A fitted model's guesses for known or invented materials (not first-principles results):

MgTe (space group F-43m), Mg migration by the vacancy mechanism, charge: 2, path: the easiest | ML-r2SCAN+rVV10 on a learned potential's paths | migration barrier 0.73 eV
Ca₃Al₃NbGe₂O₁₄ (space group No. 150), diffusion of interstitial Ca, ion charge: 2, path: the easiest | ML-r2SCAN on a learned potential's paths | migration barrier 0.40 eV
Ca₂VSbO₆ (space group No. 11), Ca vacancy (Vac(Ca)) diffusion, ion charge: 2, path: the easiest | ML-r2SCAN+U on a learned potential's paths | migration barrier 2.63 eV
Zn₃P₂S₈ (space group No. 119), diffusion of interstitial Zn, ion charge: 2, path: the easiest | ML-r2SCAN on a learned potential's paths | migration barrier 0.64 eV
Mg₇Hg₈ZnO₁₆ (space group No. 86), diffusion of interstitial Zn, ion charge: 2, path: the easiest | ML-r2SCAN on a learned potential's paths | migration barrier 0.59 eV
HfCe₃O₈ (space group No. 2), O vacancy (V(O)) diffusion, ion charge: -2, path: the easiest | ML-r2SCAN on a learned potential's paths | migration barrier 0.60 eV
Ac₂S₃ (space group No. 70), S vacancy (V(S)) diffusion, ion charge: -2, path: the easiest | ML-HSE06 on a learned potential's paths | migration barrier 1.22 eV
LaGd(PO4)2 (space group I-4m2), Gd migration by the interstitial mechanism, charge: 2, path: the easiest | ML-r2SCAN on a learned potential's paths | migration barrier 1.71 eV
AlGaO₃ (space group No. 13), diffusion of interstitial Al, ion charge: 3, path: the easiest | ML-HSE06 on a learned potential's paths | migration barrier 1.46 eV
Mg₈Si₆Sn₃ (space group No. 215), diffusion of interstitial Sn, path: the easiest | ML-r2SCAN on a learned potential's paths | migration barrier 0.44 eV
Sc₃InC (space group No. 221), diffusion of interstitial C, path: the easiest | ML-r2SCAN on a learned potential's paths | migration barrier 1.33 eV
BaCu₂O₂ (space group No. 141), diffusion of interstitial Cu, ion charge: 1, path: the easiest | ML-r2SCAN on a learned potential's paths | migration barrier 0.13 eV
KTl₂NbO₄ (space group No. 31), Tl vacancy (V(Tl)) diffusion, ion charge: 2, path: the easiest | ML-HSE06 on a learned potential's paths | migration barrier 0.50 eV
Ca2MgBi2 (space group Cmc21), Mg migration by the interstitial mechanism, charge: 2, path: the easiest | ML-HSE06 on a learned potential's paths | migration barrier 0.60 eV
NaBa₂(BO₃)F₂ (space group No. 5), Na vacancy (V(Na)) diffusion, ion charge: 1, path: the easiest | ML-HSE06 on a learned potential's paths | migration barrier 0.61 eV
Al₃GaCu₃Ag₉Te₁₆ (space group No. 119), Te vacancy (V(Te)) diffusion, path: the easiest | ML-r2SCAN on a learned potential's paths | migration barrier 0.81 eV
Bi₂O₃ (space group No. 206), Bi vacancy (V(Bi)) diffusion, ion charge: 3, path: the easiest | ML-r2SCAN on a learned potential's paths | migration barrier 1.35 eV
Rb₂UO₄ (space group No. 139), diffusion of interstitial O, path: the easiest | ML-r2SCAN on a learned potential's paths | migration barrier 1.46 eV
MgPd (space group No. 221), diffusion of interstitial Pd, path: the easiest | ML-r2SCAN on a learned potential's paths | migration barrier 0.28 eV
Ba₄CaMgGe₈Ir₈ (space group No. 26), diffusion of interstitial Ge, path: the easiest | ML-r2SCAN on a learned potential's paths | migration barrier 0.67 eV
InAl2Sb3 (space group Imm2), Al migration by the interstitial mechanism, charge: 3, path: the easiest | ML-r2SCAN+rVV10 on a learned potential's paths | migration barrier 0.78 eV
BaNb(SO₄)₂ (space group No. 12), diffusion of interstitial Ba, ion charge: 2, path: the easiest | ML-r2SCAN on a learned potential's paths | migration barrier 1.39 eV
LiBaLaWO₆ (space group No. 146), O vacancy (V(O)) diffusion, ion charge: -2, path: the easiest | ML-r2SCAN on a learned potential's paths | migration barrier 0.60 eV
C₁₁H₁₈N₂O₂ (space group No. 2), diffusion of interstitial C, ion charge: 1, path: the easiest | ML-HSE06 on a learned potential's paths | migration barrier 0.77 eV
Y₂WO₆ (space group No. 19), Y vacancy (V(Y)) diffusion, ion charge: 2, path: the easiest | ML-HSE06 on a learned potential's paths | migration barrier 1.96 eV
Sc2S3 (space group R-3m), Sc migration by the interstitial mechanism, charge: 3, path: the easiest | ML-HSE06 on a learned potential's paths | migration barrier 1.92 eV
Sr₆Nb₄Zn₃O₁₉ (space group No. 129), Sr vacancy (V(Sr)) diffusion, ion charge: 2, path: the easiest | ML-HSE06 on a learned potential's paths | migration barrier 2.13 eV
CaBi₃ (space group No. 221), Bi vacancy (V(Bi)) diffusion, path: the easiest | ML-r2SCAN on a learned potential's paths | migration barrier 0.26 eV
Ho3Al5O12 (space group Ia-3d), O migration by the vacancy mechanism, charge: -2, path: the easiest | ML-HSE06 on a learned potential's paths | migration barrier 0.88 eV
ZnHfWO₆ (space group No. 113), Zn vacancy (V(Zn)) diffusion, ion charge: 2, path: the easiest | ML-r2SCAN+U on a learned potential's paths | migration barrier 1.59 eV
NaPtPS4 (space group I4/mcm), P migration by the vacancy mechanism, charge: 2, path: the easiest | ML-HSE06 on a learned potential's paths | migration barrier 1.14 eV
CoSr7 (space group Fm-3m), Sr migration by the vacancy mechanism, path: the easiest | ML-r2SCAN on a learned potential's paths | migration barrier 0.37 eV